Properties predicted by machine learning for known or invented materials:

Crystal & Space group & Case & Method & Remark & Result \\
\hline
rubidium beryllium antimonide RbBeSb & C2/m & - & ML-DFT-r2SCAN & - & modulus of elasticity in shear 14 GPa \\
trigonal CaMg$_{2}$As$_{2}$(10$\bar{1}$1)/cubic MgSe(100) heterojunction & - & - & ML-r²SCAN+rVV10 with HSE06 band edges & - & valence band offset of the film with respect to the substrate 1.1 eV \\
amorphous Mg65Al35 oxide & - & - & ML-r²SCAN with HSE06's shift & a learned potential made the glass; this method failed a lab check & predicted optical gap E$_{opt}$ from Tauc extrapolation 4.6 eV \\
PaOCl2 & Pbam & - & ML-DFT-r2SCAN & without LO-TO splitting & highest phonon wavenumber at q = 0 (without LO–TO splitting) 531 cm-1 \\
amorphous 29.9K$_{2}$O·45.5MgO·24.7GeO$_{2}$ & - & - & ML-DFT-r2SCAN & a learned potential made the glass & dielectric constant κ (static) 9 \\
Sr2Au4Zn3In & P-4m2 & - & ML-DFT-r2SCAN & - & predicted E$_{gap}$ 0.0 eV \\
TiTc on amorphous Al2O3 & - & - & ML-DFT-r2SCAN & a learned potential made the glass & unrelaxed work of separation 3.0 J/m2 \\
Ca$_{2}$Ge$_{3}$O$_{8}$ & C2/m & lithium-on-calcium substitution, at the defect's most favorable μ limit & ML-r²SCAN with HSE06 band edges & further charges may be stable & formation energy with the Fermi level at midgap 0.8 eV \\
Sr3Y2Mg4ZrN8 & Cm & (100) surface, from the bulk band edges & ML-DFT-r2SCAN & - & ionization potential (IP) 2.8 eV \\
Sr$_{4}$CaGe$_{5}$O$_{11}$ & Cmc2$_{1}$ & temperature: 300 & ML-DFT-r2SCAN & - & direction-averaged phonon thermal conductivity of the isotopically pure crystal at 300 K from the Boltzmann transport equation with r2SCAN 2.2 W m⁻¹ K⁻¹ \\
CsAuH4 & C2/c & (100) surface & ML-DFT-PBEsol & - & ionization potential (IP) 5.6 eV \\
wurtz-stannite Ag$_{2}$CdSiS$_{4}$ & - & missing silver atom & ML-r²SCAN with HSE06 band edges & further charges may be stable & (0/-1) level relative to the valence band maximum 0.1 eV \\
In3Ga3Bi2 & P1 & - & ML-DFT-r2SCAN & - & predicted E$_{gap}$ 0.0 eV \\
tantalum tungsten oxide TaWO$_{5}$ & P$\bar{1}$ & - & ML-r²SCAN and HSE06 & - & clamped-ion dielectric permittivity ε(∞) 5.6 \\
6H-SiC(0001) with a V$_{3}$Rh overlayer & - & - & ML-r²SCAN with HSE06 band edges & this method failed a lab check & barrier height Φ$_{Bn}$ 0.9 eV \\
amorphous Ge$_{49}$Si$_{20}$Te$_{28}$S$_{3}$ & - & - & ML-r²SCAN+D3 & a learned potential made the glass & predicted electronic band gap ignoring tail states 1.2 eV \\
thallium cadmium indium sulfide TlCdInS$_{4}$ & P2$_{1}$ & - & ML-r²SCANh & - & static dielectric constant ε$_{0}$ 10 \\
Hf$_{4}$GeSi$_{3}$ & P2$_{1}$/m & silicon vacancy hopping, path: the easiest & ML-r²SCAN on a learned potential's paths & - & migration energy barrier 1.2 eV \\
V$_{6}$AlSn intermetallic & Pm$\bar{3}$ & - & ML-DFT-r2SCAN & - & room-temperature resistivity 159 micro-ohm cm \\
nickel tin phosphide NiSnP$_{2}$ & I$\bar{4}$2d & neutral missing phosphorus atom, in the phosphorus-rich limit & ML-DFT-r2SCAN & - & energy of formation 1.1 eV \\
amorphous Fe$_{78}$Co$_{16}$Zn$_{6}$ & - & - & ML-DFT-r2SCAN & a learned potential made the glass; the modulus is about 15% above a fully relaxed glass's & Young's modulus 147 GPa \\
Sc2MnZnP5Pt8 & R3m & - & ML-DFT-r2SCAN & - & bulk modulus 168 GPa \\
cubic K$_{2}$Se(110)/cubic Si(110) & - & - & ML-r²SCAN+rVV10 & this method failed a lab check & interfacial work of separation 0.9 J/m2 \\
CuAu-type NbIr(101)/rhombohedral ZnGeO$_{3}$(0001) & - & - & ML-r²SCAN+rVV10 & this method failed a lab check & interfacial work of separation 1.8 J/m2 \\